Machine-learning estimates, not calculations

Formula, Method, Remark, Work of separation (WoS) [J m-2]
Pnma Cr3C2(001) on P4/nbm BaAl2Te4(100), ML-predicted r2SCAN+rVV10, this method failed a lab check: work of separation, 1.4
tetragonal RbN3(001)/cubic RbF(100), ML-predicted r2SCAN+rVV10, -, 0.2
tetragonal FeF2(110)/SiC(110) [F-43m], ML-predicted r2SCAN+rVV10, -, 2.9
hexagonal TaB2(0001)/hexagonal GaN(0001)A, ML-predicted r2SCAN+rVV10, this method failed a lab check: work of separation, 4.7